rhombohedral thallium(III) fluoride (TlF₃) in R3̄c; ML-r2SCAN meta-GGA; clamped-ion dielectric permittivity ε(∞): 2.95
monoclinic Sr₃Ca₆Sb₂Te₃As₁₀ in P2; ML-r²SCAN+rVV10; bulk modulus: 44.7 GPa
cubic HfFe₄Pt in F4̄3m; ML-r2SCAN meta-GGA; plasma frequency: 3.18 eV
a-Fe–Si (57 at.% Fe and 43 at.% Si); ML-r2SCAN meta-GGA (remark: a learned potential made the glass); E_form: -0.09 eV per atom
rhombohedral TaInGaCo₃ in R3̄m; ML-r2SCAN meta-GGA; predicted electronic band gap: 0.00 eV
Ba(110) on top of Nb-terminated 211 MAX-type Nb₂AlC(0001); ML-r²SCAN+rVV10 (remark: this method failed a lab check); reversible work per unit area to separate the interface into two free surfaces: 1.95 J m-2
hexagonal Mg₂SeS in P6₃/mmc, (101̄4) slab; ML-r²SCAN+rVV10; specific surface energy: 0.75 J m-2
L10 PtCd; ML-DFT (PBEsol); bulk resistivity at room temperature: 3.21 μΩ cm
cubic RuCu₇ in Fm3̄m, interchange of one Cu atom and one Ru atom, charge: 0; ML-r2SCAN meta-GGA; formation energy of a close antisite pair: -0.27 eV
Pb(111) on top of sinoite-type Si₂N₂O(110); ML-r²SCAN+rVV10 (remark: this method failed a lab check); reversible work per unit area to separate the interface into two free surfaces: 0.89 J m-2
tetragonal Tl₃Ca₂F₇ in I4/mmm, (1 0 3) slab; ML-r2SCAN meta-GGA; ionization potential (IP): 6.27 eV
In₀.₇₅Al₀.₁₈₇₅Ga₀.₀₆₂₅As/Zn₀.₄₃₇₅Cd₀.₅₆₂₅S₀.₆₈₇₅Te₀.₃₁₂₅ interface on GaAs(001); ML-HSE06 with spin–orbit coupling (remark: this method failed a lab check); conduction band offset of Zn₀.₄₃₇₅Cd₀.₅₆₂₅S₀.₆₈₇₅Te₀.₃₁₂₅ with respect to In₀.₇₅Al₀.₁₈₇₅Ga₀.₀₆₂₅As: 0.13 eV
LaAlWS6 in P-31c; ML-r2SCAN meta-GGA; G-modulus: 22.4 GPa
Ta3Nb2Ru in C2/m, (021) surface; ML-r2SCAN meta-GGA; E_vac − EF: 3.88 eV
Au(111) on top of TiSi₂(001) (C54 type); ML-r²SCAN+rVV10 (remark: this method failed a lab check); reversible work per unit area to separate the interface into two free surfaces: 2.60 J m-2
triclinic Rb₂NaAcGeTe₅ in P1̄; ML-DD-r²SCANH with spin-orbit coupling; predicted electronic band gap: 1.95 eV
RhAs/4H-SiC(0001); ML-r²SCAN with HSE06 band edges (remark: this method failed a lab check); electron barrier height: 1.34 eV
In0.0625Al0.9375As/In0.4375Ga0.5625As on CdS0.25Te0.75(001); ML-HSE06 with spin–orbit coupling (remark: this method failed a lab check); valence band offset of In₀.₀₆₂₅Al₀.₉₃₇₅As with respect to In₀.₄₃₇₅Ga₀.₅₆₂₅As: -0.34 eV
Sm5Ir2Tl in I4/mcm, (211) surface; ML-r2SCAN meta-GGA; specific surface energy: 0.97 J m-2
a-Tm₀.₇Al₀.₃O₀.₉₁N₀.₃₉/InAs interface; ML-r²SCAN with hybrid band edges (remark: a learned potential made the glass; this method failed a lab check; 4f levels left out); electron barrier height: 2.82 eV
Rh2P on AlN(0001); ML-r2SCAN meta-GGA; specific interface energy γi: 2.36 J m-2
orthorhombic Rb₄CrFe₄O₁₂ in Cmc2₁; ML-HSE06 hybrid DFT; clamped-ion dielectric permittivity ε(∞): 3.27
monoclinic YbGaSbTeO₂ in P2/c; ML-HSE06 hybrid DFT; predicted electronic band gap: 0.15 eV
rhombohedral ScTi₃C₄ in R3̄m, (011̄8) slab; ML-r2SCAN meta-GGA; E_vac − EF: 4.59 eV
a-Si–Sb–Te (6 at.% Si, 20 at.% Sb and 74 at.% Te); ML-HSE06 hybrid DFT (remark: a learned potential made the glass); predicted bandgap energy with band tails omitted: 1.21 eV
KTa0.5Nb0.5O3/SrSn0.25Ti0.75O3 on LaInO3(001); an ML model of a dielectric-dependent hybrid with spin–orbit coupling (remark: this method failed a lab check); valence band offset of KTa₀.₅Nb₀.₅O₃ with respect to SrSn₀.₂₅Ti₀.₇₅O₃: 0.04 eV
MgLa2Cu2O6 in I4/mmm, Mg and La on each other's sites, charge: 0; ML-r2SCAN meta-GGA; formation energy of a close antisite pair: 2.72 eV
trigonal V₃CrZn₂C₂ in P3m1; ML-r2SCAN meta-GGA; G-modulus: 109 GPa
Zn(101̄0) contact to 1L-antimonene; ML-r²SCAN+rVV10 with HSE06 band edges (remark: this method failed a lab check); electron barrier height: 0.79 eV
rhombohedral Y₂Ni₂O₅ in R3̄; ML-r²SCAN+U (remark: without LO-TO splitting); top zone-centre optical mode: 611 cm-1
Be4CuAgB2S8 in P1; ML-r²SCAN+rVV10; ΔHf: -0.78 eV per atom
Li5NbO5 in C2/m; ML-r2SCAN meta-GGA; predicted electronic band gap: 3.60 eV